A fitted model's guesses for possibly hypothetical materials

| Crystal | Space group | Case | Functional | Result |
|---|---|---|---|---|
| SrCa$_3$Ge$_2$ | Pmc2$_1$, #26 | - | ML-r²SCAN shifted to the HSE06 gap | Δn(λ → ∞) 0.077 |
| MgPdPt$_2$O$_6$ | R3, #146 | temp. 300 K | ML-r²SCAN+U | phonon frequency at which cumulative κ$_{lat}$ reaches 50% of the total 67.6 cm-1 |
| Sn$_2$Ni$_3$Zn | P4$_2$/mcm, #132 | - | ML-r²SCAN | bulk modulus of elasticity 134 GPa |
| Sr$_3$Ca$_2$Ti$_2$N$_6$ | C2/c, #15 | - | ML-r²SCAN | bulk modulus of elasticity 84 GPa |
| Pr$_6$Th$_2$Ge$_3$S$_6$ | R3m, #160 | - | ML-r²SCAN | stiffness coefficient c$_{13}$ 51 GPa |
| HfTiB4 | Imm2 | - | ML-r²SCAN | interband part of Im ε(ω) at a photon energy of 1.25 eV 30.8 |
| LaNiSi3 | Cmmm | - | ML-r²SCAN | ρ·λ 21.6 ×10⁻¹⁶ Ω m² |
| germanium(II) bromide | P31m, #157 | temp. 300 K | ML-r²SCAN | lattice thermal diffusivity 0.88 mm²/s |
| Ge(NH$_2$)$_2$F$_2$ | C2/m, #12 | - | ML-r²SCAN+rVV10 | highest long-wavelength LO phonon frequency ω$_{LO}$ 3602 cm-1 |
| Zr$_3$AuPt$_2$ | Cmmm, #65 | - | ML-r²SCAN | volume 18.8 A^3/atom |
| Mg$_2$GeTe$_4$ | I$\bar{4}$2m, #121 | - | ML-r²SCAN+rVV10 | electron effective mass along c 0.54 m0 |
| Y$_3$GdO | Pm$\bar{3}$m, #221 | - | ML-r²SCAN+rVV10 | absolute spin polarisation at the Fermi level 0.0 % |